Estimates, from a fitted model

The ML-estimated coefficient of linear thermal expansion of CdGaLaO₄ is 23.8 ppm/K at ambient temperature.
The ML-estimated formation energy of GeC is 0.05 eV/atom at ambient temperature.
The ML-estimated band gap E_g of MnZn₀.₉Fe₀.₁Ge₂N₄ (#33) is 2.53 eV at ambient temperature.
The ML-estimated highest phonon frequency of Sn₄SeN₆ is 750 wavenumbers at ambient temperature.
The ML-estimated formation energy of SrH₂Br₂O₇ is -0.9 eV/atom at ambient temperature.
The ML-estimated band gap E_g of Mn₀.₀₈Fe₀.₉₂O is 0.41 eV at ambient temperature.
The ML-estimated formation energy of Ag₂Ti₃O₇ (#11) is -2.5 eV/atom at ambient temperature.
The ML-estimated band gap E_g of Ge₃SbGaTe₆ is 0.39 eV at ambient temperature.
The ML-estimated band gap E_g of Ni4Se3O4 (Amm2) is 0.62 eV at ambient temperature.
The ML-estimated θ_D of ErMn₃As is 380 kelvins at ambient temperature.
The ML-estimated mean atomic volume of Tb4Ge0.12Si1.88S3O7 is 14.65 Å³ at ambient temperature.
The ML-estimated θ_D of Mg₀.₈₅Eu₀.₁₅Ni₂P₂ is 400 kelvins at ambient temperature.
The ML-estimated formation energy of Ca₀.₇₅Fe₀.₂₅O is -2.8 eV/atom at ambient temperature.
The ML-estimated band gap E_g of InCsBaS₃ is 3.95 eV at ambient temperature.
The ML-estimated elastic constant C33 of KO6 is 17 GPa at ambient temperature.
The ML-estimated band gap E_g of HgFeKS₃ is 1.37 eV at ambient temperature.